# Approximate values from a learned model for known or invented materials (not simulated directly)

At the ML-r²SCAN level, the Mo(Bi) alloy at 650 K shows a Gibbs energy of GB segregation of -1.63 eV.

According to ML-r2SCAN+rVV10, Tm13In2 (C2/m) has a bulk modulus K of 51.5 GPa.

According to ML-r2SCAN+rVV10, quasi-harmonic to first order, Nb$_{2}$Ge (No. 194) has a direction-averaged linear expansion coefficient α$_{L}$(300 K) computed with the r2SCAN functional of 6.6 ppm/K.

According to ML-r2SCAN+rVV10, C9H7FO (P-1) has an enthalpy of formation of -0.21 eV/atom.

According to ML-r²SCAN, the a-SiO$_{2}$/a-HfO$_{2}$ heterostructure with a ternary oxide interlayer of 50 cation% Yb and 50 cation% Li (remark: a learned potential made the glass; this method failed a lab check; the HfO2 is largely crystalline) has a threshold voltage shift of -0.660 V.

According to ML-r²SCAN, Ge$_{36}$Te$_{23}$Se$_{41}$ glass (at.%) (remark: a learned potential made the glass) has a low-frequency dielectric constant of 14.4.

According to ML-r²SCAN, K$_{13}$Na$_{11}$Mo$_{6}$H$_{3}$F$_{45}$ (No. 146) has a bulk modulus K of 34.2 GPa.

At the ML-r²SCAN level, a dilute Au solute in Ag (Fm-3m) shows an enthalpy of dissolution of the solute from its elemental form of -0.10 eV.

According to ML-HSE, C$_{30}$H$_{24}$N$_{4}$ (No. 2) has an estimated electronic band gap of 3.24 eV.

At the ML-r2SCAN+rVV10 level, C$_{15}$H$_{17}$La$_{3}$O$_{3}$ (No. 2) shows an electron effective mass of 8.6 mₑ.

At the ML-r²SCAN level, AlZn2Ag3SnF14 (P-1) shows an electron effective mass of 0.55 mₑ.

At the ML-r²SCAN level, a dilute Cr solute in Au shows an enthalpy of dissolution of the solute from its elemental form of -0.25 eV.

At the ML-r2SCAN+rVV10 with HSE06 band edges level, orthorhombic LaRh(010) deposited on cubic LaAlO$_{3}$(100) (remark: this method failed a lab check) shows a barrier height Φ$_{Bn}$ of 0.83 eV.

According to ML-r²SCAN, RbTl$_{5}$S$_{8}$ (No. 2) has a m$_{h}$* of 1.45 mₑ.

At the ML-r2SCAN+rVV10 level, tetragonal Nb$_{3}$Si$_{2}$(100) on orthorhombic BaSiO$_{3}$(001) (remark: this method failed a lab check) shows a work of separation per unit area of 1.19 J/m^2.

At the ML-r2SCAN+rVV10 with HSE06 band edges level, Im-3m Nb(111) on F-43m AlP(110) (remark: this method failed a lab check) shows a barrier height Φ$_{Bn}$ of 0.67 eV.

At the ML-r2SCAN+U level, CoRhCl6 (C2) shows an electron effective mass of 6.2 mₑ.

According to an ML model of a dielectric-dependent hybrid+SOC, PbHf0.75Sn0.25O3/PbHfO3 on LaScO3(001) (remark: this method failed a lab check) has a valence band offset ΔE$_{v}$ (positive if lower in PbHfO$_{3}$) of -0.10 eV.

At the ML-r²SCAN level, Sr(BrO$_{3}$)$_{2}$ (No. 9) shows an electron effective mass of 3.9 mₑ.

According to ML-r²SCAN, (SiO$_{2}$)$_{0.765}$(Al$_{2}$O$_{3}$)$_{0.136}$(Ta$_{2}$O$_{5}$)$_{0.099}$ glass (remark: a learned potential made the glass) has a formation energy per atom of -2.94 eV/atom.

According to ML-r²SCAN, a ScZr electrode on a-HfO$_{2}$ (remark: a learned potential made the glass) has a W$_{sep}$ (unrelaxed) of 3.98 J/m^2.

At the ML-r2SCAN+rVV10 level, amorphous Na53Si28Ge12Al7 oxide (remark: a learned potential made the glass) shows a Young's modulus (Y) of 51.4 GPa.

At the ML-r2SCAN and r2SCAN+rVV10 level, C$_{18}$H$_{12}$N$_{6}$NiS$_{4}$ (No. 2) shows an ε(0) of 4.55.

According to ML-r2SCAN+rVV10 on a learned potential's paths, zinc vacancy hopping in MnZn$_{3}$Te$_{4}$ (No. 215) (ion charge: 2, path: the easiest) has a migration barrier E$_{m}$ of 1.09 eV.

According to ML-r2SCAN+rVV10, Ta(110) on MgSiN2(010) (β-NaFeO2 structure) (remark: this method failed a lab check) has an interface separation energy of 2.79 J/m^2.

According to ML-RPBE, a La$_{7}$S$_{10}$(100) slab (No. 82) has an adsorption energy of atomic hydrogen at the GGA-RPBE level of -0.52 eV.

According to ML-r2SCAN+U, LaBTeO$_{6}$ (No. 7) has a shear modulus μ of 55 GPa.

At the ML model of a learned potential level, amorphous Si49Ti37Ta14 oxide shows a mass density (ρ) of 3.44 g cm⁻³.

According to ML-r²SCAN, LiCu3Re6Te3S8 (R-3c) has a bulk modulus K of 39.4 GPa.

At the ML-r2SCAN+rVV10 with HSE06 band edges level, cubic NaBr(110) grown on tetragonal SnO$_{2}$(110) shows a valence band offset ΔE$_{v}$ (positive if lower in SnO$_{2}$) of 0.62 eV.

According to ML-r²SCAN, a RbGaH$_{4}$(100) slab (No. 63) (from the bulk band edges) has an ionisation energy of 6.49 eV.

According to ML-r2SCAN+rVV10, fcc Co(100) on β-In$_{2}$S$_{3}$(001) (remark: this method failed a lab check) has a work of separation per unit area of 1.77 J/m^2.